1. orthorhombic Ti5TaAl2 (space group #55): ML-DFT-r2SCAN formation enthalpy -0.2 eV atom⁻¹
2. aktashite (Cu6Hg3As4S12), mercury-site gadolinium, at the chemical potential limit most favorable to the defect: ML-r2SCAN with HSE06 band edges (remark: further charges may be stable) energy of defect formation with the Fermi level at the gap centre 1.4 eV
3. cubic CaCr17Ge3N2 (space group #225), (110) surface: ML-DFT-r2SCAN WF 3.8 eV
4. orthorhombic GdMg2Ir (space group #63), (001) surface: ML-r2SCAN+rVV10 γ_surf 1.2 J/m2
5. trigonal MnMo2O2S4 (space group #156), vacant sulfur site: ML-r2SCAN+rVV10 with HSE06 band edges (remark: further charges may be stable) (0/-) charge transition level above the VBM 0.8 eV
6. melt-quenched amorphous gallium-germanium-silicon-tellurium (8 at.% Ga, 50 at.% Ge, 10 at.% Si and 32 at.% Te): ML-r2SCAN+D3 (remark: a learned potential made the glass) predicted band gap (tail states excluded) 1.2 eV
7. tetragonal YNbO4 (space group #141), temperature: 300: ML-DFT-r2SCAN mean κ_lat at 300 K with no phonon–isotope scattering (r2SCAN phonon BTE) 7 W/mK
8. SrTm2Se4 (space group Pnma): ML-r2SCAN+rVV10 electron band mass 0.5 m₀
9. KPaTl3Ga6As11 (space group C2), As vacancy, in the growth that favours it most: ML-r2SCAN+rVV10 with HSE06 band edges (remark: further charges may be stable) energy of defect formation with the Fermi level at the gap centre 1.5 eV
10. Nb2AlC(0001)/AlSb(111)B contact, fit 3: ML-r2SCAN+rVV10 with HSE06 band edges (remark: this method failed a lab check) n-type Schottky barrier 1.0 eV
11. face-centered cubic Zr, isolated Ir solute atom: ML-DFT-r2SCAN heat of solution with respect to the pure elemental solute -1.0 eV
12. melt-quenched amorphous Si14.3Nb11.7La6.5O67.5: ML-r2SCAN with HSE06's shift (remark: a learned potential made the glass; this method failed a lab check) predicted Tauc band gap 4.6 eV